# Values estimated by a neural network for materials that may not exist (not simulated directly)

ML-r²SCAN with hybrid band edges predicts that the a-Be0.9Si0.1S1.1/single-layer WSe2 heterojunction (remark: a learned potential made the glass; this method failed a lab check) has an electron barrier of 1.27 eV. ML-hybrid DFT (HSE06) predicts that amorphous 31.2Al2O3–25Y2O3–43.8SiO2 (mol%) (remark: a learned potential made the glass) has an estimated gap with tail states of 5.55 eV. ML-DFT (r2SCAN) gives the rhombohedral Er2GaSi3(01-12) surface (#166) a surface energy of 1.01 J/m². ML-r²SCAN+rVV10 predicts that Sr3O2(OH)2 (Pnn2) has a hole mass of 5.0 m_e. ML-DFT (r2SCAN) gives SrBi15Ti12O48 (P1) a formation energy of -2.32 eV per atom. ML-DFT (r2SCAN) predicts that orthorhombic PbZr2Se6 (#56) has an electronic permittivity by r2SCAN of 11.6. ML-hybrid DFT (HSE06) gives As substituting for Se (As_Se) in cubic CaSe (#225) (remark: further charges may be stable) a transition level above valence band (0/-1) of 1.07 eV. ML-DFT (r2SCAN) gives the (0001) surface of Mg8Ta2Mn5V5 (P63/mmc) a surface energy of 1.08 J/m². ML-r²SCAN+rVV10 gives Pbca PdS2(001) on P4mm BaTiO3(110) (remark: this method failed a lab check) a work of separation of 0.41 J/m². ML-DFT (r2SCAN) gives I in Ni at 450 K a free energy of segregation to grain boundaries of -1.35 eV. ML-DFT (r2SCAN) predicts that Sr2CrBi2Pb2O12 (Fd-3m) has an estimated band gap of 0.59 eV. ML-DFT (r2SCAN) predicts that orthorhombic Y3Co6Sn5 (#71) has a formation energy of -0.29 eV per atom.